The numbers that follow are not calculations or measurements: all are machine-learned estimates of what the specified method would give. Some random noise has been added.

Method: estimated HSE; property: E_b (neutral pair from neutral constituents, energy cost of separating the pair); structure: a gold–boron defect pair (Au_{Si}–B_{Ge}) in zincblende Si0.5Ge0.5 (F-43m, long-range-ordered alloy); value: 0.5 eV.
The value we adopt for the estimated HSE interstitial binding energy (relative to the existing neutral cluster and a distant neutral interstitial, positive if bound) of the Al interstitial held at a monovacancy with two Se substituted in its first shell in diamond cubic Si is 3.9 eV.
Estimated HSE predicts the trap binding energy (last interstitial only, all species neutral, positive if trapped) for the complex formed when a single Mn interstitial joins a vacancy decorated with two In on adjacent substitutional sites in α-Ge to be 2.02 eV.
Next is Sr on a lattice site complexed with Ti on a lattice site in diamond cubic Si (Fd-3m), where estimated HSE puts the binding energy (positive if they attract) (between neutral defects) at about 2.37 eV.
This section concerns the complex formed by a Cu interstitial and a Nb interstitial in zincblende Si0.5Ge0.5 (alloy in an ordered configuration), whose binding energy E_b for neutral pair from neutral constituents (positive means attraction) in estimated HSE is 0.7 eV.
Turning to the Pt interstitial attached to a complex of one vacancy and four Te on adjoining lattice sites in germanium, the estimated HSE trapping energy (energy released when the neutral cluster binds one more neutral interstitial) amounts to 1.1 eV.
For the binding energy of the added interstitial of diamond-cubic Ge (Fd-3m) containing the C_i defect attached to a vacant site bordered by one Bi in substitutional positions (remark: all defects neutral), estimated HSE yields 3.60 eV.
